Estimates, from a fitted model

# ML-estimated melting point [K]; ML-estimated highest phonon frequency [cm⁻¹]; ML-estimated bulk modulus [GPa]
NI₃: 310 793 8.4
Al5Si3 (space group I4/mcm): 920 375 82
CsSeZrN: 1500 691 49.0
Zn₆PN₃F₈: 1200 934 94
ZrGa2Se5: 1300 296 34.5
RhC0.194N0.776: 1500 1087 258
Cu₂Ag₃Br₇: 580 232 21.2
RuIr₂: 2500 211 339
Yb₂₆Ru₈Rh₉: 1100 209 79
Na₃Nd₂P₃: 1500 274 47.8
diiron trisulfide: 1200 409 62
Pr₂GeNi₉: 1500 291 137
In₀.₉₅Ga₀.₀₅P: 1300 332 69
SnTe2 (space group Ibam): 850 179 26.5
DyHo: 1600 124 41.1
SnBi: 520 105 45.0
YSn₂Rh: 1600 211 97
Ca0.999Tm0.001MoO4: 1800 883 82
indium trichloride: 680 309 13.4
Cs3CeMg2I4Br6: 840 249 13.9
Ho₂InCu₂Au₃: 1400 190 103
CoAlI₄: 650 376 14.0
SbH₅: 170 2329 5.2
BaEu2As2: 1800 155 40.5
Rb₂OsCl₆: 750 348 15.3
Cd2I5: 670 157 14.4
BeW: 2500 528 252
plumbic iodide: 520 156 10.8
Ca0.7Sr0.3F2: 1600 366 76
AsPbSe₃ (space group #14): 820 261 32.6
SrAl2(ZrO4)2: 2200 875 136
Ge₃Cl: 650 281 35.0